Neural-network predictions (not calculations)

According to ML-r²SCAN+rVV10, a-N54C46 (ρ = 1.373 g/cm³) (remark: a learned potential made the glass; the potential biases the coordination) has a mean coordination of 2.8.
At the ML-r²SCAN+rVV10 level, a-B68Nb32 (ρ = 2.421 g/cm³) (remark: a learned potential made the glass; the potential biases the coordination) shows a mean coordination of 6.9.
At the ML-r²SCAN+rVV10 level, amorphous As26Ge8Se22Te44 (remark: a learned potential made the glass) shows a mean coordination of 2.5.
According to ML-r²SCAN, Co80Si12P8 metallic glass (remark: a learned potential made the glass) has a mean coordination of 12.3.